Surrogate-model predictions

Formula  Functional  Remark  Work of separation [J/m²]
LaGa2(0001) (P6/mmm) covered by TmMg(100) (Pm-3m)  surrogate r2SCAN+rVV10  -  2.84
Ge2ON2(110) (Cmc21) covered by NbRu(101) (P4/mmm)  surrogate r2SCAN+rVV10  this method failed a lab check: work of separation  3.09
ScB2(10-11) (P6/mmm) covered by Co2MnSi(110) (Fm-3m)  surrogate r2SCAN+rVV10  -  3.39
ErNiSb(110) (F-43m) covered by La2Zr2O7(110) (Fd-3m)  surrogate r2SCAN+rVV10  -  0.96